Output of a DFT surrogate (not calculations):

monoclinic Na3FrSnSe4 (space group P21/c) by ML-r2SCAN+rVV10 -> effective mass of a hole (m*h) 2.33 m₀
Pt3Pb on BAs(001) by ML-r2SCAN with HSE06 band edges (remark: this method failed a lab check) -> n-type barrier height 1.34 eV
monoclinic KBaNbSe4 (space group P21/m) by ML-r2SCAN+rVV10 -> ΔHf -1.50 eV atom⁻¹
C2/m Gd3BiO3(100) on Fd-3m La2Zr2O7(110) by ML-r2SCAN+rVV10 (remark: this method failed a lab check) -> work of separation W_sep 1.12 J/m2
cubic AgGe2 (space group Pa-3) by ML-DFT-r2SCAN -> estimated energy band gap 0.00 eV
monolayer GaSe on V(110) by ML-r2SCAN+rVV10 with HSE06 band edges (remark: this method failed a lab check) -> n-type barrier height 1.46 eV
amorphous Ag27Se44As29 by ML-r2SCAN+rVV10 (remark: a learned potential made the glass) -> formation energy E_f -0.02 eV atom⁻¹
monoclinic CH6LiN5O5 (space group P21/c), P replacing Li by ML-DD-RSH-CAM (remark: further charges may be stable) -> (+1/0) defect level above the top of the valence band 4.56 eV
orthorhombic DyTiFe11 (space group Imm2) by ML-DFT-r2SCAN -> shear modulus 72 GPa
Ni3S4 (space group C2/m) by ML-DFT-r2SCAN -> intraband plasma frequency 2.63 eV
tetragonal TaTi6Au (space group P4/mmm) by ML-DFT-r2SCAN -> intraband plasma frequency 2.69 eV
orthorhombic CsNaSbClF6 (space group Cmc21), (1 0 0) surface by ML-DFT-r2SCAN -> ionization potential (IP) 7.87 eV